Estimates for ideal, clean interfaces

the α-Co₂Si(001)/orthorhombic V₂B₃(010) interface was studied in ML-estimated r²SCAN+rVV10, where its work of separation equals 4.86 J/m².

Within ML-estimated r²SCAN+rVV10, the hexagonal NbN(101̄0)/trigonal CaMg₂N₂(101̄1) interface (remark: this method failed a lab check: work of separation) is found to have a work of separation of 0.99 J/m².

Within ML-estimated r²SCAN+rVV10, the cubic Nb₃Pt(111)/hexagonal CrSb(0001) interface is found to have a work of separation of 3.54 J/m².

Within ML-estimated r²SCAN+rVV10, the L12 TmIn₃(110)/tetragonal Ta₃B₂(110) interface is found to have a work of separation of 3.32 J/m².

the cubic Rb₂SnCl₆(111)/cubic Li₂Te(111) interface was studied in ML-estimated r²SCAN+rVV10, where its work of separation equals 0.27 J/m².

the cubic V₃Ge(111)/orthorhombic SrGa₂Te₄(010) interface was studied in ML-estimated r²SCAN+rVV10 (remark: this method failed a lab check: work of separation), where its work of separation equals 1.34 J/m².

Within ML-estimated r²SCAN+rVV10, Fd-3m YNi2(100) on Pm-3m YMg(100) is found to have a work of separation of 2.61 J/m².

the cubic LiCl(100)/cubic Rb₂TeCl₆(111) interface was studied in ML-estimated r²SCAN+rVV10, where its work of separation equals 0.22 J/m².

Within ML-estimated r²SCAN+rVV10, the interface between Pb(001) and rock salt-structured ZrN(110) (remark: this method has passed no lab check, and failed one on pairs that react) is found to have a work of separation of 1.77 J/m².

the cubic Pd₃Sn(110)/γ-Ni(110) interface was studied in ML-estimated r²SCAN+rVV10, where its work of separation equals 3.41 J/m².

the hexagonal TiSe(101̄0)/cubic InSb(110) interface was studied in ML-estimated r²SCAN+rVV10 (remark: this method failed a lab check: work of separation), where its work of separation equals 0.92 J/m².

the cubic Ir(100)/rhombohedral CsICl₂(011̄2) interface was studied in ML-estimated r²SCAN+rVV10 (remark: this method failed a lab check: work of separation), where its work of separation equals 1.48 J/m².

the cubic TiRu(110)/TiSi₂(010) [Fddd] interface was studied in ML-estimated r²SCAN+rVV10, where its work of separation equals 3.62 J/m².

the interface between Hf(0001) and Ga-terminated 211 MAX-structured Ti₂GaC(0001) was studied in ML-estimated r²SCAN+rVV10 (remark: this method has passed no lab check, and failed one on pairs that react), where its work of separation equals 3.85 J/m².

Within ML-estimated r²SCAN+rVV10, the rhombohedral B₁₃C₂(0001)/trigonal BaMg₂Sb₂(0001) interface (remark: this method failed a lab check: work of separation) is found to have a work of separation of 1.65 J/m².

the hexagonal NbAu₂(101̄1)/monoclinic TaAs₂(201̄) interface was studied in ML-estimated r²SCAN+rVV10, where its work of separation equals 2.48 J/m².

the cubic NiMnSb(110)/antiferroelectric PbZrO₃(100) interface was studied in ML-estimated r²SCAN+rVV10 (remark: this method failed a lab check: work of separation), where its work of separation equals 1.06 J/m².

the rhombohedral Ga₂O₃(011̄2)/rhombohedral Al₂O₃(011̄2) interface was studied in ML-estimated r²SCAN+rVV10, where its work of separation equals 3.98 J/m².

the vacancy-ordered double perovskite Cs₂ZrCl₆(100)/rhombohedral Sr₃P₂O₈(011̄2) interface was studied in ML-estimated r²SCAN+rVV10, where its work of separation equals 0.25 J/m².

the interface between TiN(001) and rock salt-structured NaF(001) was studied in ML-estimated r²SCAN+rVV10 (remark: this method failed a lab check: a work of adhesion's change between two substrates), where its work of separation equals 0.4 J/m².

Within ML-estimated r²SCAN+rVV10, R-3m RbSmS2(10-14) on Fm-3m KI(110) is found to have a work of separation of 0.33 J/m².

Within ML-estimated r²SCAN+rVV10, the tetragonal Pt₂Si(112)/tetragonal CuInS₂(110) interface (remark: this method failed a lab check: work of separation) is found to have a work of separation of 1.52 J/m².

Within ML-estimated r²SCAN+rVV10, the tetragonal V₈N(100)/tetragonal Mo₃B₂(100) interface is found to have a work of separation of 5.73 J/m².

Within ML-estimated r²SCAN+rVV10, the body-centered cubic Na(110)/B3 AlSb(100) interface (remark: this method failed a lab check: work of separation) is found to have a work of separation of 0.97 J/m².